Machine-learning estimates, not calculations

We ran ML-estimated HSE06 on Sc on Hf's site next to Si on Hf's site in monoclinic HfO2 (space group P21/c) and found that its binding energy for all-neutral constituents is 0.68 eV.
We ran ML-estimated HSE06 on a complex of Li substituting for Al and a Be atom at an interstitial site in α-Al2O3 and found that its binding energy of the complex formed via Li_Al(-1) + Be_i(+2) → Li_Al–Be_i(+1) is 2 eV.